Estimates for ideal, clean interfaces

film of V₃Ge(100) on trigonal SiO₂(011̄1)
functional: surrogate r2SCAN+rVV10
remark: this method failed a lab check: work of separation
work of interfacial separation: 2.14 J/m^2

film of TiSi₂(010) [Cmcm] on Cu(110)
functional: surrogate r2SCAN+rVV10
work of interfacial separation: 3.64 J/m^2

Pm-3m LaPb3(100) on R-3 MnTiO3(10-14)
functional: surrogate r2SCAN+rVV10
remark: this method failed a lab check: work of separation
work of interfacial separation: 1.41 J/m^2

Ni(111)/LaAlO₃(112̄0) (rhombohedral perovskite structure) stack
functional: surrogate r2SCAN+rVV10
remark: this method failed a lab check: a work of adhesion's change between two substrates
work of separation (WoS): 1.45 J/m^2

P-3m1 SiTe2(10-10) on Fm-3m NbN(100)
functional: surrogate r2SCAN+rVV10
work of interfacial separation: 1.14 J/m^2

film of Pm(0001) on V₃Sn(111)
functional: surrogate r2SCAN+rVV10
work of interfacial separation: 3.22 J/m^2

film of AlB2-type YSi₂(101̄1) on NiGe(001)
functional: surrogate r2SCAN+rVV10
work of interfacial separation: 2.06 J/m^2

film of Ni₂In₃(011̄1) on CuRhO₂(011̄2)
functional: surrogate r2SCAN+rVV10
remark: this method failed a lab check: work of separation
work of interfacial separation: 1.84 J/m^2

film of YGa₂(0001) on RuO₂(101)
functional: surrogate r2SCAN+rVV10
work of interfacial separation: 3.94 J/m^2

P213 RuGe(100) on P42/mnm ZnSb2O6(100)
functional: surrogate r2SCAN+rVV10
work of interfacial separation: 1.79 J/m^2

film of TlCl(110) on NbRuSb(110)
functional: surrogate r2SCAN+rVV10
work of interfacial separation: 1.09 J/m^2

film of Pb(110) on CuAl(112̄)
functional: surrogate r2SCAN+rVV10
work of interfacial separation: 1.73 J/m^2